{"compound": "tetragonal Pd15 Y4 Zr1", "space_group": "P4/mmm, no. 123", "method": "ML-r2SCAN meta-GGA", "formation energy per atom [eV/atom]": -0.88}
{"compound": "Pm-3m NdHg(100) on I-42d AgAlTe2(110)", "method": "ML-r2SCAN+rVV10 with HSE06 band edges", "remark": "this method failed a lab check; 4f levels left out", "n-type Schottky barrier height [eV]": 0.71}
{"compound": "orthorhombic Al1 N1 S1 Zn1", "space_group": "Pmc21, no. 26", "system": "Zn-site In", "method": "ML-HSE06 hybrid DFT", "remark": "further charges may be stable", "transition level ε(+/0) measured from the VBM [eV]": 3.59}
{"compound": "K2Li(NH2)3", "space_group": "P42/m", "method": "ML-r2SCAN meta-GGA", "average electron effective mass [m0]": 0.50}
{"compound": "Ni(001)–Li2CO3(001) (zabuyelite type) interface", "method": "ML-r2SCAN+rVV10 with HSE06 band edges", "n-type Schottky barrier height [eV]": 3.75}
{"compound": "CuAuSiSe3", "space_group": "C2", "method": "ML-r2SCAN+rVV10", "average electron effective mass [m0]": 0.32}
{"compound": "tetragonal In3 Sr1 Zn1(213) surface", "space_group": "I4mm, no. 107", "method": "ML-RPBE", "energy of adsorption of OH (GGA-RPBE) [eV]": -0.87}
{"compound": "trigonal Ni4 O21 V4 W2 Zn2", "space_group": "P3, no. 143", "system": "native W interstitial, in the growth that favours it most", "method": "ML-r2SCAN with HSE06 band edges", "remark": "further charges may be stable", "formation energy ΔE_f with the Fermi level at the center of the bandgap [eV]": 3.48}
{"compound": "trigonal Ga2 N2 Ta1 Ti3", "space_group": "P3m1, no. 156", "method": "ML-r2SCAN meta-GGA", "estimated bandgap energy [eV]": 0.00}
{"compound": "tetragonal Sc2 Te2 Zr1", "space_group": "I4/mmm, no. 139", "system": "single Sc ↔ Zr site swap, charge: 0", "method": "ML-r2SCAN meta-GGA", "formation energy of a close antisite pair [eV]": 0.41}
{"compound": "Ba2ZnWO6", "space_group": "Fm-3m", "method": "ML-r2SCAN meta-GGA", "optical permittivity ε_opt": 4.61}
{"compound": "orthorhombic Ag1 Pd12 Sr12 Te3 Zn4", "space_group": "Cmmm, no. 65", "method": "ML-r2SCAN meta-GGA", "bulk modulus B_0 [GPa]": 49.9}